Estimates, from a fitted model

ML-estimated Debye temperature [K]
Bi0.92B0.08Cl3 150
LuV6S6 410
CaOs4As12 350
Cu0.4Ag1.6P7 (No. 12) 350
SrCu2P2 340
GdAl13 430
Nb2AlN 510
Bi2Pd3.15Cs0.35S2 (No. 12) 150